{"formula": "Sc-Ga-Ir compound Sc5GaIr6", "sg": "Immm", "xc": "ML-DFT (r2SCAN)", "average interband ε₂ between 800 and 2500 nm": 57.6}
{"formula": "TiS2As", "sg": "Pnma", "xc": "ML-DFT (r2SCAN)", "average interband ε₂ between 800 and 2500 nm": 12.9}
{"formula": "Sb5Si", "sg": "Cmmm", "xc": "ML-DFT (r2SCAN)", "average interband ε₂ between 800 and 2500 nm": 76.2}
{"formula": "Ba5Mg2In", "sg": "Pbam", "xc": "ML-DFT (r2SCAN)", "average interband ε₂ between 800 and 2500 nm": 30.7}
{"formula": "Sm-Fe-Al-Cr compound SmFe2AlCr", "sg": "I4mm", "xc": "ML-DFT (r2SCAN)", "average interband ε₂ between 800 and 2500 nm": 39.7}
{"formula": "Au6TcIn8Nb2Ti3Mg4", "sg": "P4mm", "xc": "ML-DFT (r2SCAN)", "average interband ε₂ between 800 and 2500 nm": 42.6}
{"formula": "Sc5ZrP4Se4S", "sg": "I4/mmm", "xc": "ML-r2SCAN+rVV10", "average interband ε₂ between 800 and 2500 nm": 6.2}
{"formula": "Ca-Pt-Au-Al compound CaPt4AuAl2", "sg": "R-3m", "xc": "ML-DFT (r2SCAN)", "average interband ε₂ between 800 and 2500 nm": 34.5}